Output of a DFT surrogate for materials that may not exist.

| Formula | Symmetry | Case | Method | Remark | Result |
|---|---|---|---|---|---|
| CaTiUO6 | P312, #149 | Nb_Ti | ML-DD-RSH-CAM | further charges may be stable | ε(−1/0) − Ev 4.62 eV |
| Im-3m Ta(110) on Fm-3m K2Te(110) | - | - | ML-r²SCAN+rVV10 with HSE06 band edges | this method failed a lab check | n-SBH 0.17 eV |